Surrogate-model predictions

P4/mmm K2PtCl4(001) on I4/mmm Cs2HgO2(001) by ML-predicted r2SCAN+rVV10 → work per unit area to separate the interface into two free surfaces 0.42 J/m2
AlSb (100) deposited on CsS (101) by ML-predicted r2SCAN+rVV10 → work per unit area to separate the interface into two free surfaces 0.75 J/m2
P-3m1 TiS2(0001) on 4H SiC(0001)A by ML-predicted r2SCAN+rVV10 → work per unit area to separate the interface into two free surfaces 2.12 J/m2
Pt3Sn(111) on B-ended MgB2(10−14) (aluminium diboride structure) by ML-predicted r2SCAN+rVV10 (remark: this method has passed no lab check, and failed one on pairs that react) → reversible work per unit area to separate the interface into two free surfaces 2.98 J/m2
Pnma ScAlO3(001) on P21/m ZrSe3(001) by ML-predicted r2SCAN+rVV10 → work per unit area to separate the interface into two free surfaces 0.43 J/m2
LaGa2 (10-11) deposited on cubic CsPbBr3 (110) by ML-predicted r2SCAN+rVV10 (remark: this method failed a lab check: work of separation) → work per unit area to separate the interface into two free surfaces 0.69 J/m2
YSi (010) deposited on SrS2 (112) by ML-predicted r2SCAN+rVV10 (remark: this method failed a lab check: work of separation) → work per unit area to separate the interface into two free surfaces 1.73 J/m2
Bi2O2Se (103) deposited on MgBe2N2 (0001) by ML-predicted r2SCAN+rVV10 → work per unit area to separate the interface into two free surfaces 0.76 J/m2
Cu2ZnSnS4 (001) deposited on RbLaO2 (10-14) by ML-predicted r2SCAN+rVV10 → work per unit area to separate the interface into two free surfaces 1.12 J/m2
PtGe2 (010) deposited on TaRu (101) by ML-predicted r2SCAN+rVV10 → work per unit area to separate the interface into two free surfaces 3.23 J/m2
Fm-3m RbBr(100) on Fd-3m Gd2Ti2O7(100) by ML-predicted r2SCAN+rVV10 → work per unit area to separate the interface into two free surfaces 0.67 J/m2
CoPt (001) deposited on K3AuO (110) by ML-predicted r2SCAN+rVV10 (remark: this method failed a lab check: work of separation) → work per unit area to separate the interface into two free surfaces 0.59 J/m2
WSi2 (110) deposited on CaI2 (0001) by ML-predicted r2SCAN+rVV10 (remark: this method failed a lab check: work of separation) → work per unit area to separate the interface into two free surfaces 0.54 J/m2
Cs (110) deposited on SrSn (010) by ML-predicted r2SCAN+rVV10 → work per unit area to separate the interface into two free surfaces 0.27 J/m2
CoSi2 (110) deposited on GaSe (0001) [P63/mmc] by ML-predicted r2SCAN+rVV10 (remark: this method failed a lab check: work of separation) → work per unit area to separate the interface into two free surfaces 0.38 J/m2
Mo2N (101) deposited on FeAl6 (111) by ML-predicted r2SCAN+rVV10 → work per unit area to separate the interface into two free surfaces 4.26 J/m2
LaMg3 (110) deposited on ZrGe2 (001) by ML-predicted r2SCAN+rVV10 → work per unit area to separate the interface into two free surfaces 2.3 J/m2
Hf (0001) on top of anatase-structured TiO2 (001) by ML-predicted r2SCAN+rVV10 (remark: this method failed a lab check: a work of adhesion's change between two substrates) → reversible work per unit area to separate the interface into two free surfaces 2.75 J/m2
MoB (001) deposited on Cu3Sn (001) by ML-predicted r2SCAN+rVV10 → work per unit area to separate the interface into two free surfaces 2.63 J/m2
RuGa2 (001) deposited on GaAs (100) by ML-predicted r2SCAN+rVV10 → work per unit area to separate the interface into two free surfaces 1.8 J/m2
VRh3 (100) deposited on NbTe2 (10-1) by ML-predicted r2SCAN+rVV10 → work per unit area to separate the interface into two free surfaces 2.14 J/m2
Aem2 Bi2TeO5(100) on Pm-3m KTaO3(100) by ML-predicted r2SCAN+rVV10 → work per unit area to separate the interface into two free surfaces 0.39 J/m2
Ca (001) on top of layered boron nitride-structured BN (0001) by ML-predicted r2SCAN+rVV10 (remark: this method failed its lab check) → reversible work per unit area to separate the interface into two free surfaces 0.21 J/m2
Y2Si2O7 (010) deposited on CaSO4 (001) by ML-predicted r2SCAN+rVV10 → work per unit area to separate the interface into two free surfaces 0.73 J/m2
TbAs (100) deposited on Cu2GeTe3 (010) by ML-predicted r2SCAN+rVV10 → work per unit area to separate the interface into two free surfaces 0.58 J/m2
Ta2N (0001) deposited on Re (0001) by ML-predicted r2SCAN+rVV10 → work per unit area to separate the interface into two free surfaces 6.04 J/m2
NbIr3 (100) deposited on ZnAl2Se4 (100) by ML-predicted r2SCAN+rVV10 (remark: this method failed a lab check: work of separation) → work per unit area to separate the interface into two free surfaces 2.42 J/m2
Cu (100) deposited on cubic CuI (110) by ML-predicted r2SCAN+rVV10 (remark: this method failed a lab check: work of separation) → work per unit area to separate the interface into two free surfaces 1.13 J/m2
Mg (0001) on top of N-terminated Ti3AlN (111) by ML-predicted r2SCAN+rVV10 (remark: this method has passed no lab check, and failed one on pairs that react) → reversible work per unit area to separate the interface into two free surfaces 1.95 J/m2
RbLaSe2 (10-14) deposited on B6P (10-11) by ML-predicted r2SCAN+rVV10 → work per unit area to separate the interface into two free surfaces 1.19 J/m2
Bi4Te3 (10-11) deposited on Hf2N2S (01-11) by ML-predicted r2SCAN+rVV10 → work per unit area to separate the interface into two free surfaces 0.46 J/m2
AlB2-type YSi2 (11-20) deposited on KTbS2 (0001) by ML-predicted r2SCAN+rVV10 (remark: this method failed a lab check: work of separation) → work per unit area to separate the interface into two free surfaces 0.36 J/m2